At the ML-r2SCAN level, Y2AsPd16Au16 [No. 123] shows a cohesive energy of 4.05 eV/atom.